These calculated values have been blurred a little, so none is exact.

The entry for Pd migration by the interstitial mechanism in GeO2 (P42/mnm, rutile, charge 0) records the approximate DFT-HSE06 migration barrier (along [0 0 1]) as 0.2 eV.
The table lists the approximate DFT-HSE06 migration barrier (along [0 0 1]) for La interstitial migration in β-trisilicon tetranitride (P6_3/m, q=+3) as about 0.1 eV.
According to approximate DFT-HSE06, the migration barrier (along [0 0 1]) for Si interstitial migration in rutile germanium oxide (P4_2/mnm, q=+4) equals 0.85 eV.
Turning to Sn migration by the interstitial mechanism in LaAlO3 (R-3c, rhombohedral, charge +4) (remark: In r2SCAN a form with the displaced host atom further from the guest, or the host further rearranged, lies up to 0.5 eV below the lowest compact form), the approximate DFT-HSE06 migration barrier (in all three dimensions) amounts to 3.12 eV.
In the case of Ga migration by the vacancy mechanism in Ge (Fd-3m, diamond-cubic, on Ge's site, paired with a vacancy of Ge, charge -2, unpaired electrons: 1) (remark: The final single points moved r2SCAN's barrier by -0.14 eV, so it depends on the k-points, or on which electronic state a run finds; At the lowest form or the saddle a carrier is only weakly bound, and spreads over much of the supercell; The program warned of excitonic_instability at the lowest form or on the highest hop, so an electronic state may not be the lowest), the migration barrier (in all three dimensions) from approximate DFT-HSE06 is 0.9 eV.
This section concerns Pd interstitial migration in zircon-type hafnium(IV) silicate (I4_1/amd, q=+2), whose migration barrier (along [0 0 1]) in approximate DFT-HSE06 is about 0.62 eV.
The approximate DFT-r2SCAN migration barrier (in all three dimensions) for Cu migration by the interstitial mechanism in Si (Fd-3m, diamond-cubic, charge 0, unpaired electrons: 1) (remark: At the lowest form or the saddle a carrier is only weakly bound, and spreads over much of the supercell) is about 0.0 eV.
Here the migration barrier (in all three dimensions) for In-vacancy-assisted migration of In-site Zr in bixbyite indium sesquioxide (Ia-3, q=-2) is given by approximate DFT-HSE06 as 2.70 eV.
